Estimates, from a fitted model

Columns: ML-estimated bandgap [eV]; ML-estimated bulk modulus [gigapascals]; ML-estimated T_m [K]; ML-estimated formation enthalpy [eV/atom]; ML-estimated thermal conductivity [W/(cm K)]
NbAgHgSe₄ 1.28 34 978 -0.48 0.0058
K₄Cu₉(PO₃)₄ 2.89 50 1038 -1.56 0.0114
Sn₀.₀₄TePb₀.₉₆ 0.26 41 1172 -0.36 0.0184
PdSeO 1.08 56 1029 -0.46 0.084
ScCuCa₀.₀₃S₀.₀₂O₁.₉₈ 3.88 140 1970 -2.66 0.050
Sn0.1Te0.08Pb0.92Se0.9 0.14 50 1221 -0.47 0.0098
KZn₂B₃O₇ 4.25 47 1214 -2.41 0.0313
Li0.7H0.3N0.96 3.37 26 621 -0.30 0.066
Cs₂BaSn₃O₈ 3.32 78 1585 -2.16 0.0214
Na₁₇B₁₇S₂ 2.25 41 1244 -0.19 0.067
MgH2S0.85Se0.15O5 7.03 49 841 -1.80 0.0242
K₂Mo₀.₄Cr₀.₆O₄ 3.10 28 1040 -2.12 0.0149
CeMg₂H₇Pd 1.37 61 1066 -0.47 0.0295
Sc₀.₉₄V₀.₀₆AgP₂Se₆ 1.38 32 1052 -0.60 0.0230
NaInSn1.92Ge0.08S6 2.05 34 1000 -0.74 0.0127
MnO0.68H0.32 2.48 110 1577 -1.40 0.059
Sm₃CdAlS₇ 2.74 66 1526 -1.88 0.0090
MoSe₂.₇S₀.₃ 1.17 32 1029 -0.49 0.0400
RbGa(GeSe3)2 2.28 23 950 -0.70 0.0072
CsAuF4 3.51 18 638 -1.88 0.0091
ZnSnS 0.96 55 1006 -0.54 0.174
BaLiIn₅O₉ 3.25 130 1812 -2.08 0.0300
RbLaH₆S₅ 3.47 16 658 -0.81 0.0110
Rb₀.₀₆K₀.₉₄F 10.32 31 1079 -2.94 0.0382
KHSe (I4/m) 3.71 14 588 -0.82 0.0192
Na₂Zn₀.₉₇Mn₀.₀₃C₂O₆ 4.49 66 952 -1.83 0.0220
ordered K₂.₅Rb₀.₅S₂ClO₆ 6.33 23 877 -1.96 0.0110
Sn₀.₃₉Ge₀.₆₁Se 0.96 36 862 -0.37 0.0091
Ba₃CuN₂O 0.86 54 1273 -1.23 0.0120
KAl(IO₃)₄ 4.30 29 760 -0.93 0.0107
Li₀.₈₂Hg₀.₁₈OI 1.91 26 762 -1.21 0.0095
Na₂PdS₁₀ 1.78 18 615 -0.45 0.0168